Surrogate-model predictions

* trigonal MgBe2N2(10-11) with a face-centered cubic Al(100) overlayer: ML-r²SCAN+rVV10 (remark: this method failed a lab check: work of separation) work of interfacial separation 0.49 J/m^2
* Fm-3m SrSe(100) on Pnma YF3(010): ML-r²SCAN+rVV10 work of interfacial separation 0.49 J/m^2
* rhombohedral PtTe(0001) with an α-Ti3AlC2(0001) overlayer: ML-r²SCAN+rVV10 work of interfacial separation 2.69 J/m^2
* α-CaF2(110) with a cubic Sc3InN(110) overlayer: ML-r²SCAN+rVV10 (remark: this method failed a lab check: work of separation) work of interfacial separation 1.07 J/m^2
* Pm-3n V3Si(100) on Fd-3m NdPt2(111): ML-r²SCAN+rVV10 work of interfacial separation 3.72 J/m^2
* La(111)/Sc2Si2O7(110): ML-r²SCAN+rVV10 (remark: this method failed a lab check: a work of adhesion's change between two substrates) work of separation (WoS) 1.25 J/m^2
* orthorhombic BaAg2(011) with a cubic YPt3(110) overlayer: ML-r²SCAN+rVV10 work of interfacial separation 2.7 J/m^2
* wurtz-stannite AgCd2GaS4(100) with a cubic Ag2O(110) overlayer: ML-r²SCAN+rVV10 work of interfacial separation 1.08 J/m^2
* P4/nmm SmSF(001) on I-42m Cu2HgSiTe4(001): ML-r²SCAN+rVV10 work of interfacial separation 0.42 J/m^2
* rhombohedral RbDyS2(10-14) with a monoclinic HfTe3(001) overlayer: ML-r²SCAN+rVV10 (remark: this method failed a lab check: work of separation) work of interfacial separation 0.41 J/m^2
* rhombohedral RbNdO2(0001) with an orthorhombic FeAl3Si2(001) overlayer: ML-r²SCAN+rVV10 (remark: this method failed a lab check: work of separation) work of interfacial separation 0.53 J/m^2
* cubic TaIr3(100) with a L12 Ni3Si(100) overlayer: ML-r²SCAN+rVV10 work of interfacial separation 5.7 J/m^2